Compound & Symmetry & Case & Theory & Remark & Result \\
\hline
amorphous Al46Si31Y21B2 oxynitride with 22% N & - & - & ML-r²SCAN & a learned potential made the glass & static dielectric constant 10.0 \\
LiHf$_{4}$CdGaBi$_{2}$ & I422 & - & ML-HSE06 & - & predicted band gap 0.00 eV \\
P6/mmm YSi$_{2}$(10$\bar{1}$0) on F$\bar{4}$3m InAs(110) & - & - & ML-r²SCAN+rVV10 & this method failed a lab check & work of separation 0.84 J/m² \\
film of Ca$_{3}$Ta on amorphous HfO$_{2}$ & - & - & ML-r²SCAN & a learned potential made the glass; this method failed a lab check & effective work function 3.24 eV \\
P$\bar{1}$ HfZrO$_{4}$(101) [baddeleyite (-101)] on Fm$\bar{3}$m YP(100) & - & - & ML-r²SCAN+rVV10 & this method failed a lab check & work of separation 1.35 J/m² \\
K$_{2}$AgLuCl$_{6}$ & Fm$\bar{3}$m & chlorine monovacancy, defect formation energy minimized over growth conditions & ML-r²SCAN+rVV10 with HSE06 band edges & further charges may be stable & formation energy with Fermi level in mid gap 1.90 eV \\
Ag$_{2}$HgSiSe$_{4}$ & I$\bar{4}$2m & - & ML-r²SCAN & - & energy of formation -0.32 eV/atom \\
Ra5Sc2Ti2O11H2 & I4/mmm & - & ML-r²SCAN & - & energy of formation -3.01 eV/atom \\
CrB contact on ZnO(10$\bar{1}$0) & - & - & ML-r²SCAN & - & interface energy 2.46 J/m² \\
Li$_{2}$SnCl$_{6}$(1 0 0) & Fm$\bar{3}$m & from the bulk band edges & ML-HSE06 & - & ionization energy 8.31 eV \\
Ti$_{6}$Fe$_{3}$Sn$_{2}$Pb & P1 & - & ML-PBEsol & - & phonon-limited resistivity at 300 K 108 μΩ cm \\
Sr$_{6}$Sc$_{3}$Fe$_{6}$Ni$_{3}$Ag$_{16}$ & C2 & - & ML-r²SCAN & - & plasma frequency 2.42 eV \\
monolayer ZrNCl in contact with IrTe$_{2}$ & - & - & ML-r²SCAN+rVV10 & - & unrelaxed work of separation 0.22 J/m² \\
In0.0625Al0.9375As/AlAs0.6875P0.3125 on GaP(001) & - & - & ML-HSE06 with spin–orbit coupling & this method failed a lab check & hole barrier from the first layer into the second 0.27 eV \\
K5H3S5O14 & Cm & - & ML-r²SCAN & - & electronic permittivity 2.33 \\
TiCo$_{3}$Ge$_{6}$Ir$_{3}$ & Pm & neutral cobalt monovacancy, Co-rich chemical potentials & ML-r²SCAN & - & defect formation energy 0.65 eV \\